Calculated results with some random noise added

The vacancy–chlorine complex ($\mathrm{V_{S}}$–$\mathrm{Cl_{S}}$) in 2H-molybdenum(IV) sulfide (No. 194) was studied in approximate HSE06 (remark: Cl_S–v_S(+1) has its parts in two layers), where its E$_b$ (energy cost of separating the pair) for ($\mathrm{Cl_{S}}$–$\mathrm{V_{S}}$) (q = +1) formed from $\mathrm{Cl_{S}}$ (q = +1) + $\mathrm{V_{S}}$ (q = 0) equals 0 eV.